A fitted model's guesses for materials that may not exist (not calculations):

amorphous La-Al-O (cation ratio La:Al = 82:18) by ML-r²SCAN with HSE06's shift (remark: a learned potential made the glass; this method failed a lab check) -> predicted Tauc gap 5.10 eV
amorphous SiAlZrBON (21.9 at.% Si, 6.6 at.% Al, 5.8 at.% Zr, 2.2 at.% B, 53.4 at.% O and 10.2 at.% N) by ML-r²SCAN with HSE06's shift (remark: a learned potential made the glass; this method failed a lab check) -> predicted Tauc gap 4.70 eV
amorphous zinc tin indium tungsten oxide (Sn/(Zn+Sn+In+W) = 0.15, In/(Zn+Sn+In+W) = 0.13, W/(Zn+Sn+In+W) = 0.11) by ML-r²SCAN with HSE06's shift (remark: a learned potential made the glass; this method failed a lab check) -> predicted Tauc gap 2.94 eV
amorphous Se-Sb-As (35 at.% Sb and 15 at.% As, balance Se) by ML-r²SCAN with HSE06's shift (remark: a learned potential made the glass; this method failed a lab check) -> predicted Tauc gap 1.14 eV
amorphous tungsten silicon oxide (Si/(W+Si) = 0.34) by ML-r²SCAN with HSE06's shift (remark: a learned potential made the glass; this method failed a lab check) -> predicted Tauc gap 4.16 eV
amorphous P10Ge2Te66S22 by ML-r²SCAN with HSE06's shift (remark: a learned potential made the glass; this method failed a lab check) -> predicted Tauc gap 0.62 eV
amorphous zirconium tellurium titanium niobium oxide (Te/(Zr+Te+Ti+Nb) = 0.23, Ti/(Zr+Te+Ti+Nb) = 0.09, Nb/(Zr+Te+Ti+Nb) = 0.07) by ML-r²SCAN with HSE06's shift (remark: a learned potential made the glass; this method failed a lab check) -> predicted Tauc gap 4.06 eV
amorphous B48Al33Pd19 oxynitride with 11% N by ML-r²SCAN with HSE06's shift (remark: a learned potential made the glass; this method failed a lab check) -> predicted Tauc gap 3.92 eV
amorphous HfAlON (31.8 at.% Hf, 4.8 at.% Al, 48.9 at.% O and 14.6 at.% N) by ML-r²SCAN with HSE06's shift (remark: a learned potential made the glass; this method failed a lab check) -> predicted Tauc gap 3.92 eV
amorphous Ti30.6Ba4.2O65.3 by ML-r²SCAN with HSE06's shift (remark: a learned potential made the glass; this method failed a lab check) -> predicted Tauc gap 4.11 eV
amorphous silicon lithium lanthanum oxide (Li/(Si+Li+La) = 0.25, La/(Si+Li+La) = 0.23) by ML-r²SCAN with HSE06's shift (remark: a learned potential made the glass; this method failed a lab check) -> predicted Tauc gap 6.49 eV
amorphous In-Ga-Si (32 at.% Ga and 25 at.% Si, balance In) by ML-r²SCAN with HSE06's shift (remark: a learned potential made the glass; this method failed a lab check) -> predicted Tauc gap 0.77 eV